# Output of a DFT surrogate for known or invented materials (not first-principles results)

At the ML-HSE06 level, F2NaSe2V (space group No. 4) shows a predicted band gap of 0.83 eV.
At the ML-r2SCAN0 level, Ba3Cl2F4 (space group No. 57) shows a formation energy of -3.79 eV/atom.
According to an ML model of a dielectric-dependent hybrid + spin-orbit coupling, β-Ga1.75In0.25O3/β-Ga1.25Al0.75O3, pseudomorphic on β-Al1.5Ga0.5O3(−201) (remark: this method failed a lab check) has a hole barrier from the first layer into the second of 0.32 eV.
At the ML-r2SCAN+rVV10 level, cubic GaP (110) on top of monoclinic ZrSe3 (001), lattice match 2 (remark: this method failed a lab check) shows a work of separation of 0.26 J/m².